Approximate values from a learned model (not calculations).

Calculations on an amorphous SiO2/HfO2 gate stack with 50% Li–50% Sc oxide dipole layer with ML-r2SCAN (remark: a learned potential made the glass; this method failed a lab check; the HfO2 is largely crystalline) yield a change in threshold voltage of -0.59 V.